Surrogate-model predictions

{"formula": "alpha-quartz silica", "case": "Si–vacancy defect pair (Si_O–V_Si)", "xc": "ML-estimated DFT-HSE06", "remark": "shallow levels aren't counted", "E(-1/-2) - E_VBM [eV]": 5.68}
{"formula": "2H-tungsten diselenide", "case": "Sr–Cu defect pair (Sr_W–Cuᵢ)", "xc": "surrogate DFT-HSE06", "binding energy E_b for neutral pair from neutral constituents (positive if bound) [eV]": 1.59}
{"formula": "tetragonal zirconia", "case": "vacancy-mediated Ta diffusion on the Zr sublattice, triply negative", "xc": "ML-predicted DFT-r2SCAN", "migration barrier [eV]": 3.3}
{"formula": "α-Al2O3", "sg": "R-3c", "case": "Cd on Al's site next to Ge on Al's site", "xc": "surrogate DFT-HSE06", "binding energy E_b for (Cd_Al-Ge_Al)′′ formed from Cd_Al′ + Ge_Al′ (positive if bound) [eV]": -0.26}
{"formula": "4H-silicon carbide", "sg": "P6₃mc, #186", "case": "Be–Pd defect pair (Be_Si–Pd_C)", "xc": "ML-estimated DFT-HSE06", "remark": "shallow levels aren't counted", "E(+2/+1) - E_VBM [eV]": 0.61}
{"formula": "wurtzite GaN", "sg": "P63mc", "case": "Sc on Ga's site next to Ti on Ga's site", "xc": "ML-DFT-HSE06", "binding energy E_b for neutral pair from neutral constituents (positive if bound) [eV]": 0.13}
{"formula": "wurtzite zinc oxide", "sg": "P6₃mc, #186", "case": "Cu–La defect pair (Cu_Zn–La_Zn)", "xc": "surrogate DFT-HSE06", "binding energy E_b for neutral pair from neutral constituents (positive if bound) [eV]": 0.46}
{"formula": "bixbyite yttrium oxide", "case": "Co interstitial migration, net charge 0", "xc": "surrogate DFT-HSE06", "migration barrier [eV]": 0.93}